Surrogate-model predictions

Crystal  Symmetry  System  Functional  Remark  Result
bixbyite Y2O3  -  substitutional Ba on the Y sublattice paired with a Si_Y substitution  ML-HSE06  shallow levels aren't counted  thermodynamic +1/0 level above the valence band 1.06 eV
monoclinic HfO2  P21/c  Be interstitial paired with interstitial H  estimated HSE06  -  binding energy (positive if they attract) (Be_i(0) + H_i(-1) → Be_i–H_i(-1)) 0.37 eV
zinc-blende SiGe  F-43m  V_Si defect immediately neighbouring N at an interstitial site, an ordered alloy  surrogate HSE06  -  binding energy (positive if they attract) (Fermi level at the valence band's top) 1.67 eV
4H-SiC  -  interstitial Cl atom and substitutional Al on the C site on neighbouring sites  ML-predicted HSE06  shallow levels aren't counted  transition level above valence band (+1/0) 1.13 eV
hexagonal GeO2  -  complex of a S atom occupying an O site and a H atom at an interstitial site  surrogate HSE06  -  energy gain upon S_O(0) + H_i(-1) → S_O–H_i(-1) 0.6 eV
wurtzite AlN  P63mc  complex of Te on the N site and interstitial Li  ML-estimated HSE06  -  stabilization energy of the pair in Te_N(+1) + Li_i(+1) → Te_N–Li_i(+2) -0.24 eV
tungstenite (WS2)  P63/mmc  Zr on W's site next to a vacancy of W  estimated HSE06  -  charge-neutral pair binding energy 1.12 eV
θ-Al2O3  -  substitutional As on the O sublattice next to Fe on the Al site  ML-HSE06  shallow levels aren't counted  transition level below conduction band (+2/+1) 5.07 eV
zinc-blende CdTe  -  Cl_Te-Zr_Cd pair  ML-predicted HSE06  -  energy gain upon Cl_Te(+1) + Zr_Cd(0) → Cl_Te–Zr_Cd(+1) 0.46 eV
zinc-blende AlAs  -  In_Al substitution next to a Na interstitial  ML-estimated HSE06  -  Fermi-level-dependent binding energy at the valence band's top 0.09 eV
rutile SnO2  -  nearest-neighbor pair of substitutional lanthanum on the tin sublattice and an In_Sn substitution  ML-predicted HSE06  -  binding energy for In_Sn(-1) + La_Sn(-1) → In_Sn–La_Sn(-2) -0.36 eV
ZnO  P63mc  Ge migration by the vacancy mechanism, wurtzite, on Zn's site, paired with a vacancy of Zn, charge 0  ML-predicted r2SCAN  -  long-range migration barrier 1.7 eV
quartz (SiO2)  P3221  nearest-neighbour configuration of the Sn_Si substitutional defect and substitutional Fe on the Si site  surrogate HSE06  shallow levels aren't counted  transition level above valence band (-1/-2) 7 eV
TiO2  P42/mnm  interstitial Ru in charge state +3, rutile  estimated r2SCAN  -  migration barrier 2.11 eV
BeO  -  +1 state of Fe interstitial, wurtzite  ML-r2SCAN  -  rate-limiting migration barrier 0.85 eV
LiTaO3  R3c  vanadium migration by the interstitial mechanism, rhombohedral, charge +2  surrogate HSE06  -  migration barrier 2.04 eV
Sc2O3  Ia-3  vacancy-mediated sulfur diffusion, bixbyite, on O's site, paired with a vacancy of O, charge 0  ML-predicted HSE06  -  diffusion barrier 3.25 eV
2H-WSe2  -  Cr at an interstitial site next to the O-on-Se substitution  surrogate HSE06  -  energy gain upon O_Se(0) + Cr_i(0) → O_Se–Cr_i(0) 0.21 eV
bixbyite In2O3  -  Te on O's site next to interstitial Be  surrogate HSE06  shallow levels aren't counted  +8/+6 charge-state transition energy above the VBM 0.23 eV
HfZrO4  Pc  nearest-neighbor pair of Ti at a Hf site and Ca replacing a Hf atom, an ordered alloy  ML-predicted HSE06  -  binding energy of the pair in charge state 0 0.47 eV
zircon-type HfSiO4  -  Re substituting for Si paired with a vacant Hf site  ML-HSE06  shallow levels aren't counted  energy of the +2/+1 transition below the conduction band bottom 6.63 eV
zinc-blende GaP  F-43m  Cd_Ga substitution next to selenium replacing a phosphorus atom  ML-estimated HSE06  -  Fermi-level-dependent binding energy at the valence band's top 0.58 eV
β-Ga2O3  C2/m  As occupying one Ga site next to substitutional Li on the Ga site  ML-estimated HSE06  -  pair binding energy (As_Ga(0) + Li_Ga(-2) → As_Ga–Li_Ga(-2)) 0.23 eV
2H-MoS2  -  substitutional F on the S sublattice next to Y at a Mo site  ML-predicted HSE06  -  binding energy for E_F pinned at the valence band's top 1.58 eV